Estimated by a model fitted to DFT

alpha-Al2O3, Be_Al-V_Al pair
functional: ML-estimated HSE06
pair binding energy at total charge +3: 0.23 eV

2H-WSe2 [P63/mmc], Cu_i defect with B occupying one W site as its nearest neighbour
functional: ML-HSE06
complex binding energy with E_F at mid-gap: 1.25 eV

wurtzite AlN, La_Al-Li_Al pair
functional: surrogate HSE06
remark: shallow levels aren't counted
-1/-2 charge-state transition energy above the VBM: 2.09 eV

4H-SiC, nearest-neighbor pair of substitutional S on the C sublattice and S substituting for C
functional: ML-HSE06
energy released by the reaction S_C(+2) + S_C(+2) → S_C–S_C(+4): -1.84 eV

α-quartz SiO2, complex of substitutional P on the Si sublattice and interstitial Si
functional: ML-predicted HSE06
remark: shallow levels aren't counted
transition level above valence band (+3/+1): 2.48 eV

TiO2, Mn_Ti–V_Ti complex [-1], rutile
functional: estimated r2SCAN
kinetic barrier to long-range diffusion: 1.98 eV

Au [Fm-3m], Au-site Zn with an adjacent Au vacancy, fcc
functional: surrogate r2SCAN
long-range migration barrier: 0.7 eV

bixbyite Y2O3, C interstitial as a nearest neighbour of Cu at an interstitial site
functional: ML-HSE06
binding energy of the pair in charge state -1: 1.44 eV

orthorhombic Si2N2O, 1NN complex of a single Zn atom replacing Si with an extra K atom between lattice sites
functional: ML-HSE06
pair binding energy at total charge -1: 2.02 eV

hafnon, HfSiO4, H_i defect immediately neighbouring one Al atom in place of a host Hf atom
functional: ML-predicted HSE06
binding energy evaluated at mid-gap: 1.03 eV

cubic C [Fd-3m, #227], complex formed by a single vacancy and vanadium at a substitutional site
functional: estimated HSE06 hybrid DFT
complex binding energy (energy cost of separating the pair) for Fermi level at the conduction band minimum: 7.78 eV

diamond cubic Si [Fd-3m], nearest-neighbor pair of a Mn atom at an interstitial site and Bi replacing a Si atom
functional: ML-HSE06
binding energy (positive if they attract) (Fermi level at the valence band's top): -0.57 eV

periclase (MgO), single Te atom replacing O in the first coordination shell of an interstitial Cr atom
functional: ML-estimated HSE06
pair binding energy (Te_O(+1) + Cr_i(+3) → Te_O–Cr_i(+4)): -0.4 eV

La2O3 [P-3m1], migration of interstitial tin, hexagonal, charge +2
functional: surrogate r2SCAN
long-range migration barrier: 1.27 eV

β-Ga2O3, empty Ga lattice site paired with substitutional Li on the Ga site at nearest-neighbour distance
functional: estimated HSE06
complex binding energy, Li_Ga(-2) + v_Ga(-1) → Li_Ga–v_Ga(-3): -0.24 eV

ZrO2, Fe_int, q = +3, tetragonal
functional: ML-estimated r2SCAN
activation energy for migration: 2.33 eV

monoclinic HfO2, 1NN complex of the Cu_i defect with one Al atom in place of a host Hf atom
functional: ML-predicted HSE06
remark: shallow levels aren't counted
+2/+1 level, VBM-referenced: 0.81 eV

ZnSe [F-43m], Hf migration by the interstitial mechanism, zinc-blende, charge +4
functional: surrogate r2SCAN
kinetic barrier to long-range diffusion: 1.71 eV

cubic GaAs, complex of K at a Ga site and Li at a Ga site
functional: ML-HSE06
energy gain upon K_Ga(0) + Li_Ga(0) → K_Ga–Li_Ga(0): 1.13 eV

wurtzite ZnO [P63mc], Li_i interstitial paired with an extra, interstitial Zn atom
functional: surrogate HSE06
charge-neutral pair binding energy: -0.32 eV

alpha-quartz GeO2 [P3121], nearest-neighbour configuration of one Ga atom in place of a host Ge atom and an interstitial H atom
functional: ML-predicted HSE06
remark: shallow levels aren't counted
energy of the +1/0 transition below the conduction band bottom: 4.98 eV

wurtzite GaN, vacant Ga site with La on the Ga sublattice as its nearest neighbour
functional: ML-HSE06
binding energy (positive if they attract) (Fermi level at the valence band's top): 1.75 eV

HfZrO4 [Pc], Ag_Hf-Sr_Zr pair, an ordered alloy
functional: estimated HSE06
remark: shallow levels aren't counted
transition level above valence band (-3/-4): 2.12 eV

zinc-blende GaP [F-43m], substitutional aluminum on the gallium sublattice next to substitutional iodine on the phosphorus sublattice
functional: surrogate HSE06
energy lowering upon pairing, Al_Ga(0) + I_P(+2) → Al_Ga–I_P(+2): 0.06 eV